Calculated results with some random noise added

α-quartz SiO2, Sn occupying one Si site in the first coordination shell of substitutional Sn on the Si site by approximate HSE06 -> defect-pair binding energy for Sn_Si(0) + Sn_Si(0) → Sn_Si–Sn_Si(0) -0.38 eV
rutile SnO2 [P42/mnm], vacancy on the O site beside substitutional Al on the Sn sublattice by approximate HSE06 -> binding energy of the neutral pair 2.28 eV
monoclinic HfO2, 1NN complex of the C_O substitutional defect with one Sr atom in place of a host Hf atom by approximate HSE06 (remark: the host may rearrange around C_O–Sr_Hf(+1)) -> binding energy of the +1 complex 1.95 eV
ZrSiO4 [I41/amd], P atom occupying a Si site next to a vacant O site by approximate HSE06 -> charge-neutral pair binding energy 1.6 eV